Estimated by a model fitted to DFT

silicon, C_i interstitial next to a Co interstitial / ML-predicted HSE06 / binding energy of the neutral pair: 1.56 eV
zinc-blende ZnS in F-43m, complex of a S vacancy and interstitial Cu / estimated HSE06 / pair binding energy at total charge +1: 1.25 eV
monoclinic HfO2 in P21/c, Na interstitial as a nearest neighbour of a single N atom replacing O / surrogate HSE06 / pair binding energy (N_O(+4) + Na_i(+1) → N_O–Na_i(+5)): -0.46 eV
alpha-quartz SiO2 in P3221, Sc on Si's site next to interstitial C / ML-HSE06 / complex binding energy, Sc_Si(-1) + C_i(-1) → Sc_Si–C_i(-2): -0.08 eV